Estimates, from a fitted model

So the ML-estimated C44 of Mn23Al23Pd54 (Fm-3m) is 92 gigapascals.